Estimated by a model fitted to DFT

Crystal, Theory, Remark, Work of separation [J/m²]
cubic Co2MnSi(111) deposited on orthorhombic Cu3Sn(001), estimated r2SCAN+rVV10, -, 3.2
tetragonal FePt(100) deposited on orthorhombic Ba2ZnSb2(010), estimated r2SCAN+rVV10, this method failed a lab check: work of separation, 1.6